Learned estimates of DFT results (not calculations)

* Mg2Ga2Se5 in P-3m1, T = 300 K: ML-r2SCAN+rVV10 isotopically pure lattice thermal conductivity 5.6 W/(m K)
* Cu2ThGaTe4 in I-42m, T = 300 K: ML-r2SCAN+rVV10 isotopically pure lattice thermal conductivity 2.26 W/(m K)
* MnP2O6 in P4/nmm, T = 300 K: ML-r2SCAN+rVV10 isotopically pure lattice thermal conductivity 2.85 W/(m K)
* Mg8Cd2SeTe9 in P3m1, temperature: 300: ML-DFT-r2SCAN mean lattice thermal conductivity with one isotope of each element at 300 K by the Boltzmann equation in r2SCAN 6.5 W/(m K)
* CdV2(Ag2O7)2 in P-1, at 300 K: ML-r2SCAN+U isotopically pure lattice thermal conductivity 1.53 W/(m K)
* C14H14N4O3 in P-1, T = 300 K: ML-r2SCAN+rVV10 isotopically pure lattice thermal conductivity 1.67 W/(m K)
* LiCo5S8 in F-43m, T = 300 K: ML-r2SCAN+rVV10 isotopically pure lattice thermal conductivity 19.5 W/(m K)
* Ba2Al2TiO7 in P1, T = 300 K: ML-DFT-r2SCAN isotopically pure lattice thermal conductivity 3.5 W/(m K)
* Si2BAsO8 in P-4: ML-DFT-r2SCAN mean lattice thermal conductivity with one isotope of each element at 300 K by the Boltzmann equation in r2SCAN 10.0 W/(m K)
* Ba3LiSnBiAs2 in P2_1/m, T = 300 K: ML-r2SCAN+rVV10 isotopically pure lattice thermal conductivity 1.17 W/(m K)
* TiW2O8 in C2/m: ML-r2SCAN+rVV10 mean lattice thermal conductivity with one isotope of each element at 300 K by the Boltzmann equation in r2SCAN 4.1 W/(m K)
* HfTi7Sn2PbO22 in P4_2/mnm, temperature: 300: ML-DFT-r2SCAN mean lattice thermal conductivity with one isotope of each element at 300 K by the Boltzmann equation in r2SCAN 4.2 W/(m K)
* Sc2SnO4F2 in Pnma: ML-DFT-r2SCAN mean lattice thermal conductivity with one isotope of each element at 300 K by the Boltzmann equation in r2SCAN 5.7 W/(m K)
* GaBPN in C2, temperature: 300: ML-r2SCAN+rVV10 mean lattice thermal conductivity with one isotope of each element at 300 K by the Boltzmann equation in r2SCAN 61 W/(m K)
* BeAl2O4 in Fd-3m, T = 300 K: ML-DFT-r2SCAN isotopically pure lattice thermal conductivity 43 W/(m K)
* Ba6Sm8Al12Ir6O45 in I4_1/amd, temperature: 300: ML-DFT-r2SCAN mean lattice thermal conductivity with one isotope of each element at 300 K by the Boltzmann equation in r2SCAN 3.9 W/(m K)